- cubic Sc-Zr-Al-Cu compound ScZrAlCu in No. 216: ML-DFT-r2SCAN imaginary part of the dielectric constant due to interband transitions at 3 eV 12.2
- trigonal LaAlSeO6 in No. 163: ML-DFT-r2SCAN electronic polarizability 12.0 Å³ per formula unit